Neural-network predictions for materials that may not exist:

* Ga9 Si2 Y3 (Immm, no. 71): ML-r2SCAN elastic modulus (E) 92 GPa
* Cu1 Ga1 Zn2 Zr7 (I4/mmm, no. 139): ML-r2SCAN C33 133 GPa
* Ca3 La2 Te6 (R-3m, no. 166): ML-r2SCAN+rVV10 estimated smallest same-k valence-to-conduction gap with SOC 1.7 eV
* Gd3 La1 Ni5 Zn3 (Aem2, no. 39): ML-r2SCAN density ρ 8.5 g/cc
* Cu1 Rh1 Y1 Zn1 (R3m, no. 160): ML-r2SCAN spectral width of the hyperbolic regime 0.00 eV
* N12 Ti7 V1 (Pm, no. 6): ML-r2SCAN absolute spin polarisation at the Fermi level 17 %
* Fr3Ag3Bi2 (R-3m): ML-r2SCAN+rVV10 bandgap calculated with spin–orbit coupling (SOC) 1.1 eV
* C1 La2 O7 Si1 (P-1, no. 2): ML-r2SCAN zero-point energy (ZPE) 87 meV per atom